Machine-learning estimates, not calculations

P4/mmm FePd(101) on Cmcm CaAg(010) / ML-r²SCAN+rVV10 / ideal work of separation (W_sep): 2.37 J/m^2
SrRuO3(100)/CoGa(110) junction / ML-r²SCAN+rVV10 / ideal work of separation (W_sep): 1.87 J/m^2
HfSi2(010)/La2Sn2O7(100) junction / ML-r²SCAN+rVV10 (remark: this method failed a lab check: work of separation) / ideal work of separation (W_sep): 2.88 J/m^2
HfB2(10-11)/NaMgF3(001) junction / ML-r²SCAN+rVV10 (remark: this method failed a lab check: work of separation) / ideal work of separation (W_sep): 1.12 J/m^2
ZrRu(100)/NdOBr(001) junction / ML-r²SCAN+rVV10 (remark: this method failed a lab check: work of separation) / ideal work of separation (W_sep): 0.78 J/m^2
Si2N2O(010)/InSb(100) junction / ML-r²SCAN+rVV10 / ideal work of separation (W_sep): 1.22 J/m^2
Hf5Te4(110)/Mo(111) junction / ML-r²SCAN+rVV10 / ideal work of separation (W_sep): 2.09 J/m^2
Fm-3m NaCl(110) on Fm-3m LiBr(110) / ML-r²SCAN+rVV10 / ideal work of separation (W_sep): 0.8 J/m^2
Pd20Te7(01-12)/LaRh(001) junction / ML-r²SCAN+rVV10 / ideal work of separation (W_sep): 2.72 J/m^2
HoRh(110)/CuBS2(101) junction / ML-r²SCAN+rVV10 (remark: this method failed a lab check: work of separation) / ideal work of separation (W_sep): 2.23 J/m^2
I4/mcm Zr2Ni(211) on Pm-3m MgAg(100) / ML-r²SCAN+rVV10 / ideal work of separation (W_sep): 2.57 J/m^2
I4/mmm TiH2(101) on P63/mmc SrIn2P2(0001) / ML-r²SCAN+rVV10 (remark: this method failed a lab check: work of separation) / ideal work of separation (W_sep): 1.58 J/m^2
YScO3(110)/B6O(0001) junction / ML-r²SCAN+rVV10 / ideal work of separation (W_sep): 3.01 J/m^2
Cu(100)/CuCl(100) junction / ML-r²SCAN+rVV10 (remark: this method failed a lab check: work of separation) / ideal work of separation (W_sep): 1.28 J/m^2
film of TiN(001) on S-ended Ti2SC(0001) / ML-r²SCAN+rVV10 (remark: this method has passed no lab check, and failed one on pairs that react) / separation work: 1.58 J/m^2
YPd3(100)/ThNi2(0001) junction / ML-r²SCAN+rVV10 / ideal work of separation (W_sep): 3.51 J/m^2